Rough figures, taken from calculations and perturbed at random

Task: estimate the approximate r2SCAN result for Au interstitial [+3] in orthorhombic YF3.
Answer: energy barrier for diffusion (excluding formation) (in all three dimensions) 1 eV

Task: estimate the approximate HSE06 result for the 1NN complex of the Fe_Ga substitutional defect with Ca occupying one Ga site in β-Ga2O3.
Answer: neutral complex dissociation energy 0.49 eV

Q: What does approximate HSE06 give for the nearest-neighbour configuration of the H_i defect and C substituting for O in HfZrO4 in Pc (an ordered alloy)?
A: The transition level above valence band (+5/+3) is 2.74 eV.

Q: What does approximate HSE06 give for Sb substituting Ge and migrating via a Ge vacancy [-2] in germanium (unpaired electrons: 1) (remark: At the lowest form or the saddle a carrier is only weakly bound, and spreads over much of the supercell; The program warned of excitonic_instability at the lowest form or on the highest hop, so an electronic state may not be the lowest)?
A: The rate-limiting migration barrier (in all three dimensions) is 1.46 eV.

Q: What does approximate HSE06 give for one B atom in place of a host Si atom as a nearest neighbour of interstitial F in diamond cubic Si in Fd-3m?
A: The neutral-state association energy is 1.51 eV.

Task: estimate the approximate HSE06 result for an extra H atom between lattice sites directly beside one S atom in place of a host N atom in c-BN (remark: S_N–H_i(+2) is lower with its parts further apart).
Answer: binding energy evaluated at the valence band's top -1.2 eV

Task: estimate the approximate HSE06 result for Al substituting for Si paired with a missing Si atom in 4H-SiC (remark: Al_Si–v_Si can rearrange into a lower defect).
Answer: transition level above valence band (-2/-3) 2.3 eV

Q: What does approximate HSE06 give for a complex of a single Sn atom replacing Si and Ga on the Si sublattice at nearest-neighbour separation in α-quartz SiO2 (remark: the host may rearrange around Ga_Si–Sn_Si(+1))?
A: The transition level above valence band (+1/0) is 0.42 eV.

Task: estimate the approximate HSE06 result for the first-neighbour pair formed by substitutional N on the O site and one Hf atom in place of a host Ge atom in alpha-quartz GeO2 in P3121 (remark: the host may rearrange around Hf_Ge–N_O(+2); the host may rearrange around N_O(+2)).
Answer: fixed-charge binding energy for Hf_Ge(0) + N_O(+2) → Hf_Ge–N_O(+2) 1.11 eV

Task: estimate the approximate HSE06 result for the V_Ga-H_i complex in wurtzite GaN in P63mc.
Answer: binding energy of the neutral pair 5.35 eV

Task: estimate the approximate HSE06 result for F replacing an O atom beside Ag in place of one Zn atom in wurtzite ZnO.
Answer: neutral-state association energy 2.32 eV

Task: estimate the approximate HSE06 result for Si at a site normally held by Al as a nearest neighbour of a vacancy on the O sublattice in corundum (Al2O3) (remark: Si_Al–v_O(-3) can rearrange into a lower defect; Si_Al–v_O can rearrange into a lower defect; some electrons of Si_Al(-3) may be the host's own).
Answer: defect-pair binding energy for Si_Al(-3) + v_O(0) → Si_Al–v_O(-3) 2.66 eV